# Predictions of a model fitted to DFT for materials that may not exist

Calculations on SrIr2O6 (space group P-31m) with ML-r2SCAN (remark: without LO-TO splitting) yield a top optical phonon of 660 cm-1.